Within an ML model of a learned potential, amorphous 47.7MgO-20Ta2O5-23.2SiO2-9Al2O3 (mol%) is found to have a density (d) of 4.8 g/cm3. amorphous 38.4Y2O3-33.9Ta2O5-21.4SiO2-6.2Sc2O3 (mol%) was studied in an ML model of a learned potential, where its density (d) equals 5.9 g/cm3. a-Ta0.77Sc0.23O1.207N0.709 was studied in an ML model of a learned potential, where its density (d) equals 6.1 g/cm3. Within an ML model of a learned potential, amorphous 62.1SiO2-22.1Y2O3-15.9La2O3 (mol%) is found to have a density (d) of 4.3 g/cm3. Within an ML model of a learned potential, amorphous 74.5MgO-19.1SiO2-6.4Al2O3 (mol%) is found to have a density (d) of 2.8 g/cm3. Within an ML model of a learned potential, amorphous Mg60Dy40 oxide is found to have a density (d) of 4.6 g/cm3. a-Ge24As16S60 was studied in an ML model of a learned potential, where its density (d) equals 2.8 g/cm3. Within an ML model of a learned potential, amorphous As62Ge18Se20 is found to have a density (d) of 4.6 g/cm3. a-Ga0.49Mg0.25Sc0.19Ti0.07O0.765N0.43 was studied in an ML model of a learned potential, where its density (d) equals 4.0 g/cm3. a-As50Sb17Te8Se25 was studied in an ML model of a learned potential, where its density (d) equals 4.9 g/cm3. a-Si0.42Ta0.35Mg0.23O1.184N0.507 was studied in an ML model of a learned potential, where its density (d) equals 4.9 g/cm3. Within an ML model of a learned potential, a-Si0.56Ti0.44O1.53N0.313 is found to have a density (d) of 3.1 g/cm3. a-Ge12As23Te8Se57 was studied in an ML model of a learned potential, where its density (d) equals 4.2 g/cm3. Within an ML model of a learned potential, amorphous As65Al35 oxide is found to have a density (d) of 3.3 g/cm3. Within an ML model of a learned potential, a-Ga7Sb30S63 is found to have a density (d) of 3.9 g/cm3. Within an ML model of a learned potential, a-Ge21Si19Te60 is found to have a density (d) of 4.7 g/cm3.